# Predictions of a model fitted to DFT for materials that may not exist

When copper at an interstitial site (Cu_{i}) in ordered In0.875Ga0.125P (F-43m, #216) is calculated with an ML model of the study of a defect (r2SCAN+rVV10, against HSE06's band edges) (remark: further charges may be stable), the defect's formation energy in mid-gap, under the growth that favours it is 1.08 eV.
When a substitutional phosphorus impurity at the selenium site (P_{Se}) in InSbSe (Pm, #6) (at the allowed chemical potentials that minimize its formation energy) is calculated with ML-r2SCAN+rVV10 with HSE06 band edges (remark: further charges may be stable), the formation energy with Fermi level in mid gap is 0.65 eV.
We ran ML-r2SCAN with HSE06 band edges on hydrogen at an interstitial site (H_{i}) in indium nitride (F-43m, #216) (at the allowed chemical potentials that minimize its formation energy) (remark: further charges may be stable) and found that its formation energy with Fermi level in mid gap is 0.12 eV.
We ran ML-r2SCAN+rVV10 with HSE06 band edges on a substitutional strontium impurity at the silver site (Sr_{Ag}) in AgMgGaS3 (Cm, #8) (at the allowed chemical potentials that minimize its formation energy) (remark: further charges may be stable) and found that its formation energy with Fermi level in mid gap is 1.66 eV.
We ran ML-r2SCAN with HSE06 band edges on a copper-site vacancy (V_{Cu}) in Cu3PSe3S (Cm, #8) (at the allowed chemical potentials that minimize its formation energy) (remark: further charges may be stable) and found that its formation energy with Fermi level in mid gap is -0.26 eV.
When a substitutional oxygen impurity at the antimony site (O_{Sb}) in ZnSnSbAs (Cc, #9) (at the allowed chemical potentials that minimize its formation energy) is calculated with ML-r2SCAN+rVV10 with HSE06 band edges (remark: further charges may be stable), the formation energy with Fermi level in mid gap is 2.11 eV.
We ran ML-r2SCAN with HSE06 band edges on a substitutional selenium impurity at the arsenic site (Se_{As}) in Ta4Co5As5 (I-4, #82) (at the allowed chemical potentials that minimize its formation energy) (remark: further charges may be stable) and found that its formation energy with Fermi level in mid gap is 0.47 eV.
When a sulfur-site vacancy (V_{S}) in MgAlPS (R3m, #160) (at the allowed chemical potentials that minimize its formation energy) is calculated with ML-r2SCAN with HSE06 band edges (remark: further charges may be stable), the formation energy with Fermi level in mid gap is 1.75 eV.
When interstitial Li in BiNbO4 (P-1) is calculated with an ML model of the study of a defect (r2SCAN, against HSE06's band edges) (remark: further charges may be stable), the defect's formation energy in mid-gap, under the growth that favours it is 0.39 eV.
When interstitial H in CuTiO3 (R-3) is calculated with an ML model of the study of a defect (r2SCAN, against HSE06's band edges) (remark: further charges may be stable), the defect's formation energy in mid-gap, under the growth that favours it is 0.45 eV.
When hydrogen at an interstitial site (H_{i}) in lithium diselenide (P-1, #2) is calculated with an ML model of the study of a defect (r2SCAN, against HSE06's band edges) (remark: further charges may be stable), the defect's formation energy in mid-gap, under the growth that favours it is 1.34 eV.
When hydrogen at an interstitial site (H_{i}) in AgZnGaTe3 (C2221, #20) is calculated with an ML model of the study of a defect (r2SCAN+rVV10, against HSE06's band edges) (remark: further charges may be stable), the defect's formation energy in mid-gap, under the growth that favours it is 1.89 eV.